Machine-learning estimates, not calculations

[ML-HSE06] beta-Si3N4 [P63/m], Ga on Si's site next to Si on N's site: binding energy Eb (positive = bound) for Ga_Si⁰ + Si_N⁺² -> (Ga_Si–Si_N)⁺² = 3.4 eV
[surrogate HSE06] monoclinic ZrO2 [P21/c], interstitial Cu next to interstitial Ni (remark: shallow levels aren't counted): ε(+1/-1) − Ev = 4.51 eV
[ML-predicted HSE06] wurtzite AlN [P63mc], Ag on Al's site next to S on N's site (remark: shallow levels aren't counted): ε(+1/0) − Ev = 0.72 eV
[ML-predicted HSE06] beta-Ga2O3 [C2/m, No. 12], nearest-neighbor Fe_i–Fe_i pair: binding energy Eb (positive = bound) for Fe_i⁺¹ + Fe_i⁺² -> (Fe_i–Fe_i)⁺³ = -0.52 eV
[estimated HSE06] low quartz (SiO2), nearest-neighbor N_O–O_i pair: binding energy Eb (positive = bound) for N_O⁺¹ + O_i⁺¹ -> (N_O–O_i)⁺² = 1.85 eV
[ML-predicted HSE06] GaP, nearest-neighbor Sb_Ga–W_Ga pair (remark: shallow levels aren't counted): ε(+3/+2) − Ev = 0.82 eV
[ML-estimated HSE06] anatase TiO2, nearest-neighbor As_Ti–K_i pair: binding energy Eb (positive = bound) for Fermi energy at the conduction band edge = 0.38 eV
[ML-estimated HSE06] bixbyite In2O3 [Ia-3, No. 206], nearest-neighbor B_In–C_In pair: binding energy Eb (positive = bound) for Fermi energy at the conduction band edge = 0.72 eV
[surrogate HSE06] CuAu-I ordered InGaAs2 [P-4m2], Ge on In's site next to S on As's site, an ordered alloy: binding energy Eb (positive = bound) for neutral pair from neutral constituents = -0.25 eV
[ML-estimated HSE06] Si, nearest-neighbor Co_i–Si_i pair: binding energy Eb (positive = bound) for neutral pair from neutral constituents = 1.56 eV
[ML-predicted HSE06] zincblende Si0.5Ge0.5, nearest-neighbor Sb_Ge–Ge_i pair, ordered alloy phase: binding energy Eb (positive = bound) for Sb_Ge⁺¹ + Ge_i⁰ + e⁻ -> (Sb_Ge–Ge_i)⁰ = 0.15 eV
[surrogate HSE06] hexagonal La2O3 [P-3m1, No. 164], nearest-neighbor Hf_La–Nb_La pair: binding energy Eb (positive = bound) for Hf_La⁺¹ + Nb_La⁺² -> (Hf_La–Nb_La)⁺³ = 0.25 eV